These calculated values have been blurred a little, so none is exact

Q: What does approximate HSE06 give for the N-N pair (NO–NO) in monoclinic Ga2O3?
A: The (0/2-) CTL above the VBM is 3.72 eV.

Task: estimate the approximate HSE06 result for the Ta-Al pair (TaHf–AlHf) in HfO2 (space group Pca21).
Answer: pairing energy (Al_Hf^- + Ta_Hf^0 -> (Al_Hf–Ta_Hf)^-, positive = bound) 0 eV

Task: estimate the approximate HSE06 result for In on Si's site next to Se on Si's site in diamond cubic Si (space group Fd-3m).
Answer: pairing energy (E_F at the VBM, positive = bound) 1.63 eV

Q: What does approximate HSE06 give for the Si-Sc pair (SiZr–ScZr) in monoclinic ZrO2 (space group P21/c) (remark: the host may rearrange around Sc_Zr–Si_Zr(+2); the host may rearrange around Sc_Zr(+1))?
A: The pairing energy (Fermi level at the host's own trapped hole's level, positive = bound) is 0.53 eV.

Q: What does approximate r²SCAN give for migration of the Cu interstitial in 4H-SiC (space group P63mc) (1+ charge state)?
A: The E_m (3D) is 2.07 eV.

Task: estimate the approximate HSE06 result for the N-P pair (N_i–P_N) in GaN (remark: P_N–N_i(+5) has rearranged away from the named sites; P_N–N_i(+5) may not be converged; the host may rearrange around P_N–N_i(+5)).
Answer: pairing energy (E_F at the VBM, positive = bound) 3.46 eV

Q: What does approximate HSE06 give for the Zr-C pair (ZrAl–CO) in α-Al2O3 (space group R-3c) (remark: C_O–Zr_Al(-2) is lower with its parts further apart; C_O–Zr_Al(-2) has rearranged away from the named sites; the host may rearrange around C_O–Zr_Al(-2))?
A: The pairing energy (C_O^2- + Zr_Al^0 -> (C_O–Zr_Al)^2-, positive = bound) is 0.7 eV.